Source of all values: a machine-learned model estimating the named method's output, not calculations or measurements. Some random noise has been added.

With the ML-r2SCAN functional, the relaxed separation work (lower of the values for leaving the impurity on the film or on the substrate) for Zn(0001)/rhombohedral trifluoride-type AlF3(01-12) with 10.4 atoms/nm² of O between film and substrate (remark: not checked against measurements) works out to about 0.46 J/m².
ML-HSE06 predicts the defect-pair binding energy for the Zn_Si substitutional defect paired with one Ca atom in place of a host Si atom at nearest-neighbour distance in Si (remark: all defects neutral) to be 1.8 eV.
With ML-r2SCAN, the relaxed separation energy per unit area for a film of Pd(001) on TaN-ended tungsten carbide-type TaN(10-11) with 11.1 N atoms per square nanometre at the interface (remark: not checked against measurements) is about 1.0 J/m2.
With exchange and correlation described by ML-HSE06, the incremental binding energy (separate cluster and interstitial minus the combined complex, all neutral) for the Ta interstitial bound to the Ga3V complex in germanium is 3.09 eV.
Entry for interstitial C at the plane of contact between Pt (fcc) and Ge(110) (remark: an idealized interface): ML-r2SCAN best-site segregation energy = -2.6 eV.
In this work, the cumulative binding energy for a dopant-vacancy complex of composition Bi3CV in silicon (remark: all defects neutral) at the ML-HSE06 level is 6.28 eV.
For the work of adhesion (energy per area to part the interface into relaxed surfaces, leaving the impurity where the energy is lower) of LiAlO2(100) (γ-LiAlO2 structure) covered first with B at an areal density of 9.4 nm^-2 and then with Ru(0001) (remark: not checked against measurements), ML-r2SCAN yields 0.7 J/m2.
This section concerns one Zr atom in an interstitial position and interstitial Co in adjacent positions in the bixbyite Y2O3 lattice, whose binding energy (neutral pair relative to its separate neutral parts, positive if bound) in ML-HSE06 is 2.13 eV.
Applied to Al occupying one Ge site at the interface of Ge(111) with an overlayer of Zr (hcp) (remark: an idealized interface), ML-r2SCAN gives the interfacial dopant segregation energy as about -0.76 eV.
Applied to Mo(110) deposited over Cl at a dose of 4.9e14 cm^-2 on N-ended ε-Fe2N-type Ta2N(11-21) (remark: this method has passed no lab check, and failed one on pairs that react), ML-r2SCAN+rVV10 gives the separation energy per unit area (after relaxation, impurity kept on the side that minimizes the energy) as 0.3 J/m².
The binding energy (cost of moving the two defects far apart, all species neutral) obtained with ML-HSE06 for one As atom in place of a host O atom with the Sc interstitial as its nearest neighbour in BeO is 5.4 eV.
Here the relaxed interfacial work of separation for the Pt(001)/IrO2(110) (rutile structure) junction incorporating H at 8.0 atoms per nm² (remark: not checked against measurements) is given by ML-r2SCAN as 0.6 J/m2.
